Machine-learning estimates, not calculations

Task: estimate the estimated r2SCAN+rVV10 result for a cubic BaF₂(110)/tetragonal CuGaSe₂(110) stack.
Answer: work of separation 0.41 J/m²

Q: What does estimated r2SCAN+rVV10 give for a L12 VIr₃(110)/rhombohedral SnSb₂Te₄(0001) stack (remark: this method failed a lab check: work of separation)?
A: The work of separation is 2.46 J/m².

Q: What does estimated r2SCAN+rVV10 give for a cubic Nb₃Pt(111)/bcc K(111) stack?
A: The work of separation is 1.2 J/m².

Q: What does estimated r2SCAN+rVV10 give for an Al(111)/TaSi₂(0001) (C40 structure) stack (remark: this method has passed no lab check, and failed one on pairs that react)?
A: The work of separation is 2.94 J/m².

Task: estimate the estimated r2SCAN+rVV10 result for P63/mmc Ti(10-11) on P21212 Pd7Se4(010).
Answer: work of separation 4.17 J/m²

Q: What does estimated r2SCAN+rVV10 give for a hexagonal Nb₂GaC(0001)/cubic InP(111)A stack (remark: this method failed a lab check: work of separation)?
A: The work of separation is 3.15 J/m².

Task: estimate the estimated r2SCAN+rVV10 result for C2/c Cu6Sn5(100) on I-42d CuInSe2(110) (remark: this method failed a lab check: work of separation).
Answer: work of separation 0.89 J/m²

Q: What does estimated r2SCAN+rVV10 give for an A15 Cr₃Si(100)/cubic BaNbO₃(100) stack?
A: The work of separation is 2.57 J/m².

Q: What does estimated r2SCAN+rVV10 give for Cmcm SrSn(001) on Pm-3m YbHg(100)?
A: The work of separation is 1.44 J/m².

Task: estimate the estimated r2SCAN+rVV10 result for a rhombohedral MoS₂(0001)/rhombohedral KLaO₂(0001) stack.
Answer: work of separation 0.27 J/m²

Task: estimate the estimated r2SCAN+rVV10 result for a L12 VIr₃(111)/orthorhombic ScGe(001) stack.
Answer: work of separation 3.44 J/m²

Task: estimate the estimated r2SCAN+rVV10 result for a C15 NdMg₂(111)/cubic NbC(100) stack.
Answer: work of separation 2.15 J/m²